Neural-network predictions for real and hypothetical materials (not calculations):

yttrium cerium telluride (YCe4Te7) (space group P-3m1, trigonal), neutral vacancy on the cerium sublattice, Ce-rich conditions / ML-r2SCAN+rVV10 / defect formation energy 2.98 eV
rubidium gallium antimonide (Rb6GaSb3) (space group P21/m, monoclinic), neutral vacancy on the antimony sublattice, Sb-rich conditions / ML-r2SCAN+rVV10 / defect formation energy 2.51 eV
magnesium iron fluoride (MgFeF4) (space group C2/c, monoclinic), neutral vacancy on the iron sublattice, Fe-rich conditions / ML-r2SCAN+U / defect formation energy 2.86 eV
manganese carbide (Mn2C) (space group P-31m, trigonal), neutral vacancy on the carbon sublattice, C-rich conditions / ML-DFT (r2SCAN) / defect formation energy 0.63 eV